Estimates, from a fitted model

Columns: ML-estimated band gap [electron volts]; ML-estimated highest optical mode frequency [cm⁻¹]; ML-estimated Young's modulus [GPa]; ML-estimated formation enthalpy [eV per atom]; ML-estimated characteristic Debye temperature [K]
RbV3Te2O12 | 2.54 980 66 -1.96 311
Ti2Nd2S2O5 | 1.92 650 159 -3.18 409
Si0.2As3.8P4Ru | 0.80 480 172 -0.26 448
yttrium osmium oxide YOs3O12 | 1.35 960 54 -1.45 247
Ta0.5Hf0.68N0.5O1.32 | 1.52 760 304 -2.79 431
Ho2K2Sb2S9 | 2.04 370 39.4 -1.23 218
ZnPbN2 | 0.74 600 139 0.22 348
erbium hafnium sulfide Er2HfS5 | 1.44 380 118 -2.11 298
SmBSb2S8 | 1.94 720 36.7 -0.70 217
SrAg1.98Cu0.02GeS4 | 1.82 400 47.2 -0.87 219
Ta2GdSi2N3O6 | 3.37 1200 209 -2.60 457
Cs2Ga2Te5 | 1.40 240 21.9 -0.76 128
Cu2Sc2Ba3S2O5 | 3.00 590 120 -2.70 348
SnCuPS | 1.21 390 82 -0.29 290
Cd0.44Ga0.8Sb0.56Te0.2 | 0.64 230 58 -0.21 195
cesium tin indium iodide Cs2Sn0.9In0.1I5.97 (Fm-3m) | 1.22 170 13.1 -1.07 97.5
Ba2AlTaO6 (Fm-3m) | 4.60 790 257 -3.40 484
Na3W0.02Mo0.98ClO4 | 4.66 910 44.2 -2.14 311
potassium zinc niobium selenide KZn2Nb3Se10 | 1.26 310 42.4 -0.89 190
copper nickel oxide Cu3Ni5O8 | 1.76 560 173 -1.07 452
strontium calcium zinc antimonide Sr0.96Ca0.04Zn2Sb2 (P-3m1) | 0.22 180 45.2 -0.56 215
Al0.2Ga0.7As0.8P0.3 | 1.78 400 111 -0.47 353
Cd3AgPSe0.6S5.4 | 2.37 530 45.8 -0.55 216
Na3IrN5.4I0.6O12 | 2.45 1400 30.2 -0.65 252
strontium lead selenide Sr0.3Pb0.7Se | 1.11 130 65 -1.01 191
ZnLi2SiSe4 | 3.08 460 46.1 -1.01 261
intermetallic Os0.57Ni0.43Ga3 (P42/mnm) | 0.56 310 155 -0.30 335
PtAgOS2 | 1.23 660 55 -0.39 206
MgSrSiTe4 | 1.61 380 37.6 -0.93 182
intermetallic Ga2Fe | 0.34 290 160 -0.16 401
VFeO3 | 0.72 670 167 -2.12 512
Li3TlMoO4F2 | 4.09 950 47.9 -2.27 271